Note: every value here is a machine-learned estimate of the named method's result; none was calculated or measured. Some random noise has been added.

Applied to a single Co interstitial in the interfacial region of Zr5Ge3 (Mn5Si3 type)/Si(110) (remark: an idealized interface), surrogate r2SCAN gives the segregation energy (negative when the best interface site is more stable than a site inside the semiconductor) as -2.1 eV.
In the surrogate r2SCAN+rVV10 description of a layer of NiAl(110) on a substrate of rock salt-type TiC(110) with an amount of Al equivalent to 2/3 ML sandwiched between them (remark: this method has passed no lab check, and failed one on pairs that react), the relaxed work of separation is about 2.6 J/m².
The energy of segregation (dopant at the optimal interface site minus dopant in the semiconductor) for one Bi atom in place of a host Si atom where NiSi meets SiGe(110) (remark: an idealized interface), according to surrogate r2SCAN, is -0.7 eV.
The surrogate HSE06 value of the complex binding energy (sum of the two neutral formation energies minus that of the neutral pair) for bulk 2H-WS2 with C on the S sublattice sitting right next to the Bi_W substitutional defect is 0.1 eV.
For substitutional N at the amorphous Ho2Si2O7/Si(001) interface (remark: an idealized interface; a learned potential made the glass), the dopant segregation energy (positive if the dopant prefers the semiconductor interior to every interface site) at the surrogate r2SCAN level of theory is -1.8 eV.
Question: For a complex of an extra Hf atom between lattice sites and an interstitial Ni atom at nearest-neighbour separation in ZnSe (F-43m), what is the binding energy (separated minus paired, all defects neutral) in surrogate HSE06? Answer: 1.56 eV.
In the surrogate r2SCAN+rVV10 description of Cd(0001) bonded to Mo-ended cubic perovskite-type SrMoO3(001) with N impurities at 1.2e15 cm⁻² in between (remark: this method has passed no lab check, and failed one on pairs that react), the relaxed interfacial work of separation is 0.46 J/m2.
Note that the surrogate HSE06 binding energy (energy released when two neutral defects form a neutral pair) for HfO2 (Pca21) containing Ru at a site normally held by Hf and a single Cd atom replacing Hf as nearest neighbours is 1.3 eV.
For rutile-type TiO2(100) coated with Pt(001), with 2/3 ML of F at the boundary (remark: this method failed a lab check: a work of adhesion's change between two substrates), the relaxed separation energy per unit area expected from surrogate r2SCAN+rVV10 is 1.5 J/m².
What does surrogate r2SCAN give for the bulk-to-interface transfer energy (dopant energy at the best interface site minus that in the semiconductor) of the B-on-Si substitution at the Si(110) face beneath a layer of SrGe (remark: an idealized interface)? about -0.3 eV.
The pair stabilization energy (energy saved by combining two neutral defects into a neutral complex) that surrogate HSE06 assigns to an interstitial Ni atom next to substitutional Si in germanium is 0.3 eV.
According to surrogate HSE06, the association energy (energy released on pairing, with all species neutral) for the first-neighbour pair formed by a single Li interstitial and F substituting for N in cubic BN equals 2.0 eV.
Density functional theory with surrogate HSE06 puts the binding energy (energy released when two neutral defects form a neutral pair) for an interstitial N atom immediately neighbouring an interstitial Na atom in hafnon, HfSiO4 at 5.0 eV.
For a system consisting of a layer of Cr(110) on a substrate of Zr-ended Zr2SnC(0001) (211 MAX structure) with S at 0.81 monolayer coverage sandwiched between them (remark: not checked against measurements), the surrogate r2SCAN relaxed separation work is 2.7 J/m2.
Surrogate HSE06 puts the pair dissociation energy (energy needed to split the neutral pair into isolated neutral defects) for one Mg atom in place of a host Sr atom and an interstitial O atom on neighbouring sites in tetragonal SrTiO3 at about 1.0 eV.
The surrogate HSE06 result for the incremental interstitial binding energy of the defect in Si made by adding a single H interstitial to the vacancy-dopant cluster GaV (remark: all defects neutral) is 2.3 eV.
